Predictions of a model fitted to DFT (not first-principles results).

- LiHg2Sn (11-20) surface in P6_3/mmc, #194: ML-RPBE RPBE adsorption energy of CO -0.10 eV